Estimates for ideal, clean interfaces

rhombohedral Pt₂Te₃ (0001) on cubic SrF₂ (111) / ML-predicted r2SCAN+rVV10 (remark: this method failed a lab check: work of separation) / W_sep 0.3 J m-2